Estimates, from a fitted model

# ML-estimated elastic constant c44 [gigapascals]; ML-estimated bulk modulus [gigapascals]
B$_{2}$CHfRh$_{2}$ | 69 256
Sr$_{3}$Te$_{2}$O$_{9}$ | 46.4 107
BaMg(SiO$_{3}$)$_{2}$ | 36.9 80
In$_{4}$AsSb$_{3}$ | 32.3 49.8
Cs$_{2}$InAgF$_{6}$ | 15.9 45.3
SeF$_{6}$ [#229] | 2.11 6.0
V$_{0.89}$Cr$_{0.11}$ | 34.1 168
Zr$_{3}$Si | 60 115
Zr$_{0.93}$Sc$_{0.07}$O$_{1.9709}$ | 74 185
CsRbI$_{2}$ | 4.68 11.7
CsTaO$_{3}$ | 34.7 65
Eu$_{0.25}$Dy$_{0.75}$ | 21.3 21.9
TmPO3.4F0.6 | 58 132
MnCl | 17.3 25.6
CrCoPd | 112 171
Cs$_{2}$KHg$_{2}$BiCl$_{8}$ | 7.1 18.7
PbMg$_{0.54}$Nb$_{0.46}$O$_{3}$ | 72 113
La$_{1.25}$Sr$_{0.75}$MnO$_{4}$ | 67 123
Nb$_{0.75}$Ta$_{0.25}$ | 33.9 173
Ba$_{2}$Hg$_{0.75}$Sb$_{0.25}$ | 10.9 18.8
KP$_{3}$ | 8.2 14.5
Co$_{0.1}$Ni$_{0.9}$ | 130 191
KCl$_{0.1}$Br$_{0.9}$ | 5.4 15.7
TbMo$_{6}$ | 69 199